Surrogate-model predictions

- NiSi2 in Fm-3m, Al–vacancy pair moving on the Si sublattice, fluorite-type: ML-DFT-r2SCAN migration barrier 1.91 eV
- ZnS in F-43m, F–vacancy pair moving on the S sublattice, zinc-blende, 3+ charge state: ML-DFT-HSE06 migration barrier 1.59 eV
- LaAlO3 in R-3c, Bi interstitial migration, rhombohedral, 1- charge state: ML-estimated DFT-r2SCAN migration barrier 0.97 eV
- Al2O3 in R-3c, Co migration by the interstitial mechanism, corundum, charge 0: ML-estimated DFT-r2SCAN migration barrier 1.76 eV
- SrTiO3 in I4/mcm, Se–vacancy pair moving on the O sublattice, tetragonal, 2+ charge state: surrogate DFT-r2SCAN migration barrier 1.17 eV
- ZrSiO4 in I41/amd, C migration by the vacancy mechanism, zircon-type, on O's site, paired with a vacancy of O, charge 0: ML-predicted DFT-r2SCAN migration barrier 2.26 eV
- GaAs, Sn interstitial migration, 1+ charge state: surrogate DFT-r2SCAN migration barrier 1.05 eV
- ZrO2 in P21/c, Se–vacancy pair moving on the O sublattice, monoclinic, neutral charge state: ML-DFT-r2SCAN migration barrier 2.79 eV